formula & space group & system & functional & remark & result \\
\hline
Ge(SeO3)2 & Pa-3, no. 205 & Y-for-O substitution (YO) & ML-HSE06 & further charges may be stable & transition level above valence band (+1/0) 3.2 eV \\
LaMg2NbN4 & Pmn21, no. 31 & Li-for-Mg substitution (LiMg) & ML-r²SCAN with HSE06 band edges & further charges may be stable & transition level above valence band (0/-1) 0.4 eV \\